Estimates, from a fitted model

# ML-estimated θ_D [K]; ML-estimated volume per atom V₀ [Å³]
DyMo₂NSi₂: 450, 14.8
CuGe₃Yb: 270, 18.6
Pd₀.₉₈Zr₀.₀₂: 270, 15.0
Ge₈K₄O₂₀P: 440, 13.6
As₂FeZr₆: 350, 19.4
Au₆Mg₆Yb: 210, 19.0
CuNi₃Sc: 380, 12.9
B0.4Ga0.6As (F-43m): 410, 18.8